Task: estimate the ML-HSE06+SOC result for the interface of Ga0.5In0.5As with GaSb0.4375P0.5625, (001) orientation, at the in-plane lattice constant of In0.375Ga0.625As (remark: this method failed a lab check).
Answer: valence band offset (first layer relative to the second layer) -0.20 eV

Q: What does ML-HSE06+SOC give for the interface of InAs with Al0.375In0.625As, (001) orientation, at the in-plane lattice constant of InP (remark: this method failed a lab check)?
A: The valence band offset (first layer relative to the second layer) is 0.31 eV.